Approximate values from a learned model:

crystal	symmetry	system	theory	remark	(+1/0) donor level below the conduction band [eV]
orthorhombic Zn2GaO2N	Cmc21	Si dopant on a Ga site	ML-HSE06	further charges may be stable	0.03
Na2Se	Fm-3m	Ho on Na's site	ML-r2SCAN+rVV10 with HSE06 band edges	further charges may be stable; 4f levels left out	0.10
orthorhombic Sr2CaP2	Ibam	Co dopant on a Ca site	ML-r2SCAN+rVV10 with HSE06 band edges	further charges may be stable	1.68
cubic RhPSe	P213	Cl dopant on a Se site	ML-r2SCAN with HSE06 band edges	further charges may be stable	0.07